Rough figures, taken from calculations and perturbed at random

{"compound": "alpha-quartz silicon(IV) oxide", "system": "oxygen–silicon divacancy (V_O–V_Si)", "method": "approximate HSE", "pair binding energy (energy released on pairing) for neutral defects [eV]": 4.61}
{"compound": "InGaZnO4 (indium gallium zinc oxide)", "space_group": "P2/m", "system": "Al–Sn complex (Al_Zn–Sn_Ga), an ordered alloy", "method": "approximate HSE", "pair binding energy (energy released on pairing) for Al_Zn^• + Sn_Ga^• → (Al_Zn–Sn_Ga)^•• [eV]": -0.21}
{"compound": "Ge (germanium)", "system": "S–S complex (S_Ge–S_Ge)", "method": "approximate HSE", "pair binding energy (energy released on pairing) for S_Ge^• + S_Ge^• → (S_Ge–S_Ge)^•• [eV]": 1.94}
{"compound": "α-aluminum(III) oxide", "system": "N–Y complex (N_O–Y_Al)", "method": "approximate HSE", "pair binding energy (energy released on pairing) for N_O^× + Y_Al^× → (N_O–Y_Al)^× [eV]": 0.48}
{"compound": "monoclinic ZrO2", "space_group": "P21/c", "system": "Ge on Zr's site next to interstitial F", "method": "approximate HSE", "remark": "Ge_Zr–F_i can rearrange into a lower defect; the host may rearrange around F_i(0); F_i can rearrange into a lower defect", "pair binding energy (energy released on pairing) for Ge_Zr^× + F_i^× → (Ge_Zr–F_i)^× [eV]": 0.88}
{"compound": "quartz-type germanium(IV) oxide", "system": "Hf–N complex (Hf_Ge–N_O)", "method": "approximate HSE", "pair binding energy (energy released on pairing) for EF at the CBM [eV]": -0.78}
{"compound": "bixbyite diindium trioxide", "system": "Al–N complex (Al_In–N_O)", "method": "approximate HSE", "pair binding energy (energy released on pairing) for EF at the CBM [eV]": -0.38}
{"compound": "monoclinic hafnium(IV) oxide", "system": "Ca–H complex (Ca_Hf–H_i)", "method": "approximate HSE", "remark": "the host may rearrange around Ca_Hf–H_i(+1); the host may rearrange around Ca_Hf(0)", "pair binding energy (energy released on pairing) for Ca_Hf^× + H_i^• → (Ca_Hf–H_i)^• [eV]": 0.38}
{"compound": "HfZrO4", "space_group": "Pc", "system": "La on Zr's site next to a vacancy of O, an ordered alloy", "method": "approximate HSE", "pair binding energy (energy released on pairing) for La_Zr′ + V_O^•• → (La_Zr–V_O)^• [eV]": 1.15}
{"compound": "wurtzite GaN", "space_group": "P63mc", "system": "Mg on Ga's site next to P on N's site", "method": "approximate HSE", "remark": "Mg_Ga–P_N can rearrange into a lower defect", "pair binding energy (energy released on pairing) for Mg_Ga′ + P_N^• → (Mg_Ga–P_N)^× [eV]": 0.69}
{"compound": "cubic yttrium sesquioxide", "system": "Hf–N complex (Hf_Y–N_O)", "method": "approximate HSE", "pair binding energy (energy released on pairing) for EF at the CBM [eV]": 0.31}
{"compound": "GaAs (gallium monoarsenide)", "system": "C–Li complex (C_As–Li_i)", "method": "approximate HSE", "pair binding energy (energy released on pairing) for EF at the VBM [eV]": 0.14}